{"formula": "BeZn2P2", "sg": "P1", "case": "P-site vacancy", "xc": "ML-r2SCAN with HSE06 band edges", "remark": "further charges may be stable", "transition level above valence band (0/-1) [eV]": 0.92}
{"formula": "LaCu2/6H-SiC(0001)", "xc": "ML-r2SCAN with HSE06 band edges", "remark": "this method failed a lab check", "electron barrier [eV]": 1.00}